ML-DFT-r2SCAN gives amorphous Ta70Si15Ba15 oxide (remark: a learned potential made the glass) a static dielectric constant of 15.1.
ML-DFT-r2SCAN predicts that a-In2O3-Ga2O3-ZnO (26.1 mol% ZnO and 21.7 mol% Ga2O3, balance In2O3) (remark: a learned potential made the glass) has a static dielectric constant of 14.8.